According to ML-r2SCAN, the (010) surface of RbCu₂VS₄ (Ama2) has an IP of 4.3 eV.
At the ML-r2SCAN level, K₂(N₃)Br (P4/mbm) shows an average electron effective mass of 0.8 m_0.
At the ML-r2SCAN+rVV10 level, Hf(0001) on TeO2(100) (paratellurite structure) (remark: this method failed a lab check) shows an interfacial work of separation of 5.5 J m-2.
At the ML-r2SCAN level, the ZrPt₃/ZnS(110) contact shows an interfacial energy γ of 1.3 J m-2.
At the ML-r2SCAN+U level, the (100) surface of Fe₂Y₂O₅ (P1̄) (from the bulk band edges) shows an IP of 4.1 eV.
According to ML-r2SCAN+rVV10, K8H15C5N4 (Cm) has a bulk modulus of 17 GPa.
At the ML-r2SCAN+rVV10 level, an orthorhombic Cu₃Ge(100)/B3 AlSb(110) junction (remark: this method failed a lab check) shows an interfacial work of separation of 1.2 J m-2.
At the ML-r2SCAN+rVV10 level, a-Sc₃₃Se₁₃Te₅₄ (remark: a learned potential made the glass) shows a density of 4.9 g cm⁻³.
At the ML-r2SCAN+U+rVV10 level, Ni(CO₃)(O₂) (P1) shows a G-modulus of 15 GPa.
At the ML-r2SCAN level, amorphous Si75La18Ti7 oxynitride with 10% N (remark: a learned potential made the glass) shows an estimated energy gap including band tails of 2.9 eV.
At the ML-HSE06 level, NaLiZr₄Cu₂N₄O₆ (Cm) shows an estimated band gap of 1.9 eV.
According to ML-r2SCAN+U, V₃Co₃P₄O₁₆ (P2₁/c) (remark: without LO-TO splitting) has a top zone-centre optical mode of 1161 cm^-1.